Predictions of a model fitted to DFT for known or invented materials.

C₃₄H₂₈CoN₄O₁₀ (space group P1̄, No. 2) was studied in ML-r2SCAN+rVV10 shifted to the HSE06 gap, where its ideal solar cell efficiency η (thickness L = 0.5 μm, direct absorption) equals 2 %.